crystal	method	remark	n-SBH [eV]
NbS<sub>2</sub>/ML WSe<sub>2</sub> junction	ML-r2SCAN+rVV10 with HSE06 band edges	this method failed a lab check	1.92
NbC(100)/ML Bi<sub>2</sub>Se<sub>3</sub> junction	ML-r2SCAN+rVV10 with HSE06 band edges	this method failed a lab check	-0.89
In(101)/ML PtSe<sub>2</sub> junction	ML-r2SCAN+rVV10 with HSE06 band edges	this method failed a lab check	0.62
AuIn<sub>2</sub>(111)/ML BiOBr junction	ML-r2SCAN+rVV10 with HSE06 band edges	this method failed a lab check	-0.41
Pt(100)/ML SnSe junction	ML-r2SCAN+rVV10 with HSE06 band edges	this method failed a lab check	0.67
monolayer phosphorene on CoSi2(111)	ML-r2SCAN+rVV10 with HSE06 band edges	this method failed a lab check	0.56
monolayer PtSe2 on Sn(100)	ML-r2SCAN+rVV10 with HSE06 band edges	this method failed a lab check	0.71
monolayer HfS2 on Os(0001)	ML-r2SCAN+rVV10 with HSE06 band edges	this method failed a lab check	0.44
HfSiS/ML α-In<sub>2</sub>Se<sub>3</sub> (octahedral In down) junction	ML-r2SCAN+rVV10 with HSE06 band edges	this method failed a lab check	-0.21
Ta(111)/ML GeS junction	ML-r2SCAN+rVV10 with HSE06 band edges	this method failed a lab check	1.27
Ni(111)/ML WSe<sub>2</sub> junction	ML-r2SCAN+rVV10 with HSE06 band edges	this method failed a lab check	0.83
monolayer h-BN on Td-WTe2	ML-r2SCAN+rVV10 with HSE06 band edges	this method failed a lab check	3.49
Sb(01-12)/ML ZrSe<sub>3</sub> junction	ML-r2SCAN+rVV10 with HSE06 band edges	this method failed a lab check	0.42
AuAl<sub>2</sub>(111)/ML BiOCl junction	ML-r2SCAN+rVV10 with HSE06 band edges	this method failed a lab check	-0.37
Mo(100)/ML ZrS<sub>3</sub> junction	ML-r2SCAN+rVV10 with HSE06 band edges	this method failed a lab check	-0.02
monolayer BiOI on Ca2N	ML-r2SCAN+rVV10 with HSE06 band edges	this method failed a lab check	-0.73
In(101)/ML MoSSe (Se side down) junction	ML-r2SCAN+rVV10 with HSE06 band edges	this method failed a lab check	0.55
Pt<sub>3</sub>Sn(111)/ML WSi<sub>2</sub>N<sub>4</sub> junction	ML-r2SCAN+rVV10 with HSE06 band edges	this method failed a lab check	1.56
HfN(100)/ML MoSi<sub>2</sub>N<sub>4</sub> junction	ML-r2SCAN+rVV10 with HSE06 band edges	this method failed a lab check	-0.15
HfSiS/ML HfSe<sub>2</sub> junction	ML-r2SCAN+rVV10 with HSE06 band edges	this method failed a lab check	0.25
Ta<sub>2</sub>Se/ML Sb<sub>2</sub>Te<sub>3</sub> junction	ML-r2SCAN+rVV10 with HSE06 band edges	this method failed a lab check	-0.25
TiSe<sub>2</sub>/ML MoTe<sub>2</sub> junction	ML-r2SCAN+rVV10 with HSE06 band edges	this method failed a lab check	1.38
TiSe<sub>2</sub>/ML MoSe<sub>2</sub> junction	ML-r2SCAN+rVV10 with HSE06 band edges	this method failed a lab check	1.54
TiS<sub>2</sub>/ML TiS<sub>3</sub> junction	ML-r2SCAN+rVV10 with HSE06 band edges	this method failed a lab check	0.88
Y(10-10)/ML WSe<sub>2</sub> junction	ML-r2SCAN+rVV10 with HSE06 band edges	this method failed a lab check	0.84
monolayer MoSSe (S side down) on AuAl2(111)	ML-r2SCAN+rVV10 with HSE06 band edges	this method failed a lab check	0.38
monolayer PdSe2 on VN(100)	ML-r2SCAN+rVV10 with HSE06 band edges	this method failed a lab check	0.55
monolayer Bi2Se3 on TaN(100)	ML-r2SCAN+rVV10 with HSE06 band edges	this method failed a lab check	-0.76
monolayer PtSe2 on Cr(110)	ML-r2SCAN+rVV10 with HSE06 band edges	this method failed a lab check	1.24
Au(100)/ML PdSe<sub>2</sub> junction	ML-r2SCAN+rVV10 with HSE06 band edges	this method failed a lab check	0.80
Os(10-10)/ML SnSe junction	ML-r2SCAN+rVV10 with HSE06 band edges	this method failed a lab check	0.55
monolayer BiOBr on TaN(110)	ML-r2SCAN+rVV10 with HSE06 band edges	this method failed a lab check	-0.52